Machine-learning estimates, not calculations

At the ML-estimated r2SCAN+rVV10 level, rhombohedral LaAlO3 (01-12) with a MgCu2-type YNi2 (100) overlayer (remark: this method failed a lab check: work of separation) shows an interfacial work of separation of 1.93 J m⁻².
According to ML-estimated r2SCAN+rVV10, tetragonal MnIr (101) with a hexagonal WB2 (0001) overlayer has an interfacial work of separation of 4.92 J m⁻².